Compound	Space group	Method	Remark	Result
amorphous silicon aluminum tantalum oxide (Si0.6Al0.33Ta0.07O1.87)	-	ML-r2SCAN	a learned potential made the glass	formation energy per atom -2.96 eV/atom
Ag3Ta4O12	Im-3	ML-r²SCAN+rVV10	-	G-modulus 94 GPa
K4Ce3O7(O2)	P321	ML-DD-r²SCANH with spin-orbit coupling	-	estimated E_gap 3.84 eV
amorphous zirconium tantalum oxide (Zr0.66Ta0.34O2.17)	-	ML-r²SCAN+rVV10	a learned potential made the glass	volumetric mass density 6.48 g cm⁻³